junction between SrTixGe1−xO3 (x = 0.25) and AgNbO3 on LaScO3(001) | an ML model of a dielectric-dependent hybrid + spin-orbit coupling (remark: this method failed a lab check) | valence band offset (SrTi0.25Ge0.75O3 relative to AgNbO3): -0.49 eV
junction between PbSnO3 and NaTaO3 on BaTiO3(001) | an ML model of a dielectric-dependent hybrid + spin-orbit coupling (remark: this method failed a lab check) | valence band offset (PbSnO3 relative to NaTaO3): 0.59 eV